Learned estimates of DFT results (not calculations)

* B3 Ni2 Y4 in P2/m: ML-r2SCAN bare plasma frequency ω_pl 2.54 eV
* As7 Ba1 Ga8 P3 Si1 in P3_221: ML-r2SCAN (remark: without LO-TO splitting) highest optical phonon frequency at Γ 435 cm-1